These calculated values have been blurred a little, so none is exact.

Our approximate r²SCAN estimate of the ΔE_seg (bulk Si → interface) for Sb in place of Ge or Si at the interface of Si0.75Ge0.25 on Si(001) (0.84×10¹⁴ per cm²) (remark: the alloy is an ordered stand-in) is -0.05 eV.
As for Br as an interstitial at the interface of Si0.75Ge0.25 on Si(110) (1.19×10¹⁴ per cm²) (remark: another sort of site lies lower; the alloy is an ordered stand-in), the E_seg (relative to bulk Si0.75Ge0.25) with approximate r²SCAN comes out at about 0.07 eV.
With approximate r²SCAN, the E_seg (relative to bulk GaN) for the Be-for-Ga or Be-for-In substitution at the heterointerface of In0.25Ga0.75N on (0001)-oriented GaN (sheet concentration of 2.85×10¹⁴ atoms/cm²) is about -0.2 eV.
For Al_Ge at the GaAs/Ge(110) heterointerface (sheet concentration of 1.46×10¹⁴ atoms/cm²), approximate HSE gives the ΔE_seg (bulk Ge → interface) as about -0.3 eV.
Approximate r²SCAN puts the E_seg (relative to bulk GaAs) for the O-on-As substitutional defect at the interface of AlAs on (001)-oriented GaAs (sheet concentration of 1.56×10¹⁴ atoms/cm²) (remark: a nearly equal site gives another shift) at -1.07 eV.
In the case of tin occupying Ge or Si lattice sites at the interface of Si0.5Ge0.5 on (110)-oriented silicon (sheet concentration of 1.19×10¹⁴ atoms/cm²) (remark: the alloy is an ordered stand-in), the ΔE_seg (bulk Si → interface) from approximate HSE is 0.0 eV.
